Learned estimates of DFT results (not calculations).

ML-r²SCAN+rVV10 and r²SCAN run on C30H44P2PtS2 in P-1, No. 2 finished: h⁺ polaron binding energy = 105 meV
ML-r²SCAN+rVV10 and r²SCAN run on Ba3SrLa2In2Te10 in Cmc21, No. 36 finished: h⁺ polaron binding energy = 28 meV
ML-r²SCAN+rVV10 and r²SCAN run on MnZnTeSe in P21 finished: h⁺ polaron binding energy = 22 meV
ML-r²SCAN+rVV10 and r²SCAN run on Ra5CaS6 (radium calcium sulfide) in C2/m, No. 12 finished: h⁺ polaron binding energy = 104 meV
ML-r²SCAN+rVV10 and r²SCAN run on BiOTe in P1 finished: h⁺ polaron binding energy = 25 meV
ML-r²SCAN run on Sr4N2Se in Cmcm, No. 63 finished: h⁺ polaron binding energy = 112 meV
ML-r²SCAN run on SrBe2N2 (strontium beryllium nitride) in P-3m1, No. 164 finished: h⁺ polaron binding energy = 140 meV
ML-r²SCAN+rVV10 and r²SCAN run on Ca2ZnAs2 (calcium zinc arsenide) in Cmc21, No. 36 finished: h⁺ polaron binding energy = 21 meV
ML-r²SCAN+rVV10 and r²SCAN run on Al7In14Ga3Sb24 in Pbca finished: h⁺ polaron binding energy = 3 meV
ML-r²SCAN+rVV10 and r²SCAN run on ZrOS in P21/c finished: h⁺ polaron binding energy = 85 meV
ML-r²SCAN+rVV10 and r²SCAN run on Cs12Cd3Sb2As4 in P4mm, No. 99 finished: h⁺ polaron binding energy = 41 meV
ML-r²SCAN run on V2Zn3Hg3B2S3O11 in Cmc21, No. 36 finished: h⁺ polaron binding energy = 169 meV
ML-r²SCAN run on BaAu3GaS4 (barium gold gallium sulfide) in C2, No. 5 finished: h⁺ polaron binding energy = 28 meV
ML-r²SCAN run on BAgOS in P4/nmm, No. 129 finished: h⁺ polaron binding energy = 77 meV
ML-r²SCAN run on Mg4N2Te in Cmcm, No. 63 finished: h⁺ polaron binding energy = 76 meV
ML-r²SCAN+rVV10 and r²SCAN run on MnHg3Sb8Te16 in Cc, No. 9 finished: h⁺ polaron binding energy = 8 meV
ML-r²SCAN+rVV10 and r²SCAN run on RbDySe2 (rubidium dysprosium selenide) in R-3m, No. 166 finished: h⁺ polaron binding energy = 51 meV
ML-r²SCAN run on RbSn2O3 (rubidium tin oxide) in R-3m, No. 166 finished: h⁺ polaron binding energy = 115 meV
ML-r²SCAN run on H3PO2 in C2, No. 5 finished: h⁺ polaron binding energy = 317 meV
ML-r²SCAN run on K2LiCoH6 in Pnnm finished: h⁺ polaron binding energy = 493 meV
ML-r²SCAN run on RhPS in Pbca, No. 61 finished: h⁺ polaron binding energy = 6 meV
ML-r²SCAN run on CaSiSbP in Cc finished: h⁺ polaron binding energy = 13 meV
ML-r²SCAN+rVV10 and r²SCAN run on NaBaHgSb (sodium barium mercury antimonide) in P4/nmm, No. 129 finished: h⁺ polaron binding energy = 9 meV
ML-r²SCAN run on MgSnAsP in I212121, No. 24 finished: h⁺ polaron binding energy = 12 meV
ML-r²SCAN run on wurtzite-derived Zn3MoN4 finished: h⁺ polaron binding energy = 81 meV
ML-r²SCAN run on Ga4GeO8 in C2/m, No. 12 finished: h⁺ polaron binding energy = 413 meV
ML-r²SCAN+rVV10 and r²SCAN run on Ra5CaTe6 (radium calcium telluride) in C2/m, No. 12 finished: h⁺ polaron binding energy = 41 meV
ML-r²SCAN run on Zn4C2O9 in P-3c1, No. 165 finished: h⁺ polaron binding energy = 292 meV
ML-r²SCAN run on CsRb5H6 (cesium rubidium hydride) in C2/m, No. 12 finished: h⁺ polaron binding energy = 312 meV
ML-r²SCAN+rVV10 and r²SCAN run on MgCdSSe in Cc, No. 9 finished: h⁺ polaron binding energy = 55 meV
ML-r²SCAN+rVV10 and r²SCAN run on Ba2PrAlW14Se5S44 in Imm2 finished: h⁺ polaron binding energy = 23 meV
ML-r²SCAN run on Bi5P3Se3 in Pmm2, No. 25 finished: h⁺ polaron binding energy = 10 meV